Approximate values: calculated results with some random noise added.

Based on approximate r2SCAN+rVV10 with HSE06 band edges, the electron barrier from the lower sheet into the upper for the PtSSe/WSe2 vdW heterojunction is estimated at about -0.1 eV.
Based on approximate HSE06+SOC, the segregation energy from the bulk for wide model 7 of the a-Ti0.50(Si,Ge)0.50/Si0.5Ge0.5 interface with Ga_Ge in plane 3 (site 5, first shell of 2 Ge and 2 Si) is estimated at -0.3 eV.
Evaluating the work of separation for Fd-3m Ge (100) on P42/ncm AuBr (001) with approximate r2SCAN+rVV10 gives 0.1 J/m².
Based on approximate DFT-HSE06, the metastable transition level below conduction band (+1/0) for a F substitutional on O next to an O interstitial in monoclinic ordered Hf0.5Zr0.5O2 (Pc, ordered mixed crystal) (remark: the host may rearrange around F_O–O_i(+1); the host may rearrange around F_O–O_i(0)) is estimated at 3.4 eV.
Turning to a Ni3Sn4/β-Ga2O3 (-201) Schottky junction (remark: this method failed its lab check), the approximate r2SCAN with HSE06 band edges electron barrier amounts to 0.02 eV.
Modelling the Ga-on-Si defect in atomic layer 4 (site 2, next to 4 Si atoms) of the Si/amorphous Co0.50Si0.50 junction, sample 2 with approximate r2SCAN (Ansatz, unrelaxed, k points: 4), one finds that the shift of the electron barrier is 0.4 eV.
With the approximate DFT-r2SCAN functional, the segregation energy (from the interior of GaN) for Sc in place of Al or Ga at the interface of AlN on GaN(0001) (2.85×10¹⁴ per cm²) works out to about -0.1 eV.
The approximate DFT-r2SCAN functional places the migration barrier (within the (0 0 1) plane) for diffusion of the Cl_O-V_O complex in hexagonal La2O3 (1+ charge state) (remark: If the spin changes on the way, to 2 unpaired electrons, the barrier in r2SCAN could be as low as 2.40 eV; If the spin changes on the way, to 2 unpaired electrons, the barrier in HSE06 could be as low as 2.57 eV) at about 2.60 eV.
For a system consisting of a Ca vacancy in cubic CaF2 (Fm-3m), the approximate DFT-r2SCAN transition level above valence band (-1/-2) is 1.01 eV.
Result for a Si substitutional on In next to a Si substitutional on In in bixbyite In2O3 (Ia-3), approximate DFT-r2SCAN level, lowest energy found relative to the nearest pair (charge +2, 5.08 Å apart): about 0.97 eV.
With approximate DFT-r2SCAN, the top of the highest hop in which the guest moves for diffusion of the Ru_W-V_W complex in W is 1.5 eV.
Within approximate DFT-r2SCAN, the shift of the band offsets (In0.5Ga0.5P less GaAs) for the hydrogen interstitial at the interface between In0.5Ga0.5P and the GaAs(001) substrate (1.56 × 10¹⁴ atoms per square centimeter) comes to about 0.0 eV.
